Estimates for ideal, clean interfaces

We ran ML-estimated r²SCAN+rVV10 on a MnSb(10-10) (P6$_3$/mmc)/Na(111) (Im-3m) stack and found that its work of separation is 1.18 J/m².

We ran ML-estimated r²SCAN+rVV10 on a Ti$_3$SiC$_2$(10-12) (P6$_3$/mmc)/Zn$_2$SnO$_4$(001) (Imma) [spinel (100)] stack (remark: this method failed a lab check: work of separation) and found that its work of separation is 2.14 J/m².

We ran ML-estimated r²SCAN+rVV10 on a TaNi$_3$(001) (Pmmn)/YPd$_3$(100) (Pm-3m) stack and found that its work of separation is 3.59 J/m².

We ran ML-estimated r²SCAN+rVV10 on a ZrC(100) (Fm-3m)/AgGaS$_2$(101) (I-42d) stack (remark: this method failed a lab check: work of separation) and found that its work of separation is 1.13 J/m².

We ran ML-estimated r²SCAN+rVV10 on Fd-3m LaRh2(111) on Fm-3m Cu(100) and found that its work of separation is 2.63 J/m².

When a SrTl(110) (Pm-3m)/Pt$_2$Si(101) (I4/mmm) stack is calculated with ML-estimated r²SCAN+rVV10, the work of separation is 2.37 J/m².

We ran ML-estimated r²SCAN+rVV10 on a ThRh$_3$(110) (Pm-3m)/LaRh(111) (Cmcm) stack and found that its work of separation is 3.24 J/m².

When an YRh$_2$(111) (Fd-3m)/PbSb$_2$O$_6$(11-20) (P-31m) stack is calculated with ML-estimated r²SCAN+rVV10 (remark: this method failed a lab check: work of separation), the work of separation is 3.79 J/m².

We ran ML-estimated r²SCAN+rVV10 on a Cu$_3$Al(021) (Pmmn)/Ni$_3$B(010) (Pnma) stack and found that its work of separation is 4.69 J/m².

When a BaAgP(10-10) (P6$_3$/mmc)/HgCdTe$_2$(001) (P-4m2) [zincblende (100)] stack is calculated with ML-estimated r²SCAN+rVV10, the work of separation is 0.67 J/m².

We ran ML-estimated r²SCAN+rVV10 on a 6H SiC(0001)A/Cs$_2$HgO$_2$(001) (I4/mmm) stack and found that its work of separation is 0.37 J/m².

We ran ML-estimated r²SCAN+rVV10 on a Pt(001)/Co2Si-structured Ni$_2$Si(101) stack (remark: this method has passed no lab check, and failed one on pairs that react) and found that its work of separation is 4.49 J/m².

When a WB(001) (I4$_1$/amd)/SrGa$_4$(103) (I4/mmm) stack is calculated with ML-estimated r²SCAN+rVV10, the work of separation is 2.16 J/m².

When a HfMo$_2$(110) (Fd-3m)/Cu$_2$SiS$_3$(010) (Cc) stack is calculated with ML-estimated r²SCAN+rVV10 (remark: this method failed a lab check: work of separation), the work of separation is 3.4 J/m².

We ran ML-estimated r²SCAN+rVV10 on a Pd(001)/TaN-terminated TaN(11−21) (ε-TaN type) stack (remark: this method has passed no lab check, and failed one on pairs that react) and found that its work of separation is 3.78 J/m².

When Fm-3m Co(111) on Pmc21 AlGaN2(110) [wurtzite (10-10)] is calculated with ML-estimated r²SCAN+rVV10 (remark: this method failed a lab check: work of separation), the work of separation is 2.3 J/m².